Estimates for ideal, clean interfaces

| compound | theory | remark | result |
|---|---|---|---|
| Fd-3m HfMo2(111) on Fm-3m Cu(110) | surrogate r2SCAN+rVV10 | - | interface separation energy 3.88 J/m² |
| MoSi2 (001) (I4/mmm) with a NbAs (101) (I41md) overlayer | surrogate r2SCAN+rVV10 | - | interface separation energy 2.8 J/m² |
| MgSe (100) (Fm-3m) with a CuCl (100) (F-43m) overlayer | surrogate r2SCAN+rVV10 | - | interface separation energy 0.71 J/m² |
| F-43m BeS(100) on Fd-3m ZnAl2S4(100) | surrogate r2SCAN+rVV10 | - | interface separation energy 2.19 J/m² |
| Cmc21 K2Se3(110) on R-3 BaSnF6(11-20) | surrogate r2SCAN+rVV10 | - | interface separation energy 0.3 J/m² |
| Nb3B4 (001) (Immm) with a Nb2C (100) (Pnma) overlayer | surrogate r2SCAN+rVV10 | - | interface separation energy 4.77 J/m² |
| LaCu2 (10-11) (P6/mmm) with a PtCoO2 (0001) (R-3m) overlayer | surrogate r2SCAN+rVV10 | - | interface separation energy 4.61 J/m² |
| AgTaF6 (001) (P42/mcm) with a ThN (100) (Fm-3m) overlayer | surrogate r2SCAN+rVV10 | this method failed a lab check: work of separation | interface separation energy 1.81 J/m² |
| TaC (100) (Fm-3m) with a BaNb4O6 (001) (P4/mmm) overlayer | surrogate r2SCAN+rVV10 | - | interface separation energy 1.22 J/m² |
| ZnO (11-20) (P63mc) with a MoP2 (010) (Cmc21) overlayer | surrogate r2SCAN+rVV10 | this method failed a lab check: work of separation | interface separation energy 1.16 J/m² |
| Fm-3m HfN(100) on Cmce KO(010) | surrogate r2SCAN+rVV10 | this method failed a lab check: work of separation | interface separation energy 0.89 J/m² |
| Fd-3m HfMo2(100) on Fd-3m Ca2Ta2O7(100) | surrogate r2SCAN+rVV10 | this method failed a lab check: work of separation | interface separation energy 2.52 J/m² |
| HfSi (001) (Pnma) with a Be (0001) (P63/mmc) overlayer | surrogate r2SCAN+rVV10 | - | interface separation energy 2.8 J/m² |
| Ce (111) on HfSi (210) (FeB structure) | surrogate r2SCAN+rVV10 | this method has passed no lab check, and failed one on pairs that react | work of interfacial separation per unit area 2.81 J/m² |
| Co2MnGa (111) (Fm-3m) with a Zr3Al3C5 (0001) (P63/mmc) overlayer | surrogate r2SCAN+rVV10 | - | interface separation energy 3.75 J/m² |
| ZnSe (100) (F-43m) with a KNbO3 (100) (Amm2) overlayer | surrogate r2SCAN+rVV10 | - | interface separation energy 0.68 J/m² |
| Fm-3m TaN(100) on Fm-3m PbSe(100) | surrogate r2SCAN+rVV10 | this method failed a lab check: work of separation | interface separation energy 1.48 J/m² |
| Ac (111) (Fm-3m) with a TiSi2 (001) (Fddd) overlayer | surrogate r2SCAN+rVV10 | - | interface separation energy 2.27 J/m² |
| Ce (111) on NaCl (110) (rock salt structure) | surrogate r2SCAN+rVV10 | this method failed a lab check: a work of adhesion's change between two substrates | work of interfacial separation per unit area 0.76 J/m² |
| Fm-3m YP(100) on P63/mmc Al5C3N(0001) | surrogate r2SCAN+rVV10 | this method failed a lab check: work of separation | interface separation energy 0.84 J/m² |
| ScAlN2 (110) (Pmc21) [wurtzite (10-10)] with a GaF3 (10-14) (R-3c) overlayer | surrogate r2SCAN+rVV10 | - | interface separation energy 2.78 J/m² |
| Ag (110) (Fm-3m) with a MoO2 (100) (P21/c) overlayer | surrogate r2SCAN+rVV10 | - | interface separation energy 1.01 J/m² |
| Sr3P4 (110) (Fdd2) with a Si (100) (Fd-3m) overlayer | surrogate r2SCAN+rVV10 | - | interface separation energy 1.51 J/m² |
| NbN (10-12) (P-6m2) with a K (100) (Im-3m) overlayer | surrogate r2SCAN+rVV10 | - | interface separation energy 1.32 J/m² |